Machine-learning estimates, not calculations

## ScAl3 (111) [Pm-3m] on top of NiSi2 (111) [Fm-3m]
surrogate r2SCAN+rVV10 results
work of separation W_sep: 2.13 J/m²

## Rh2P (111) [Fm-3m] on top of Ta (100) [Im-3m]
surrogate r2SCAN+rVV10 results
work of separation W_sep: 4.43 J/m²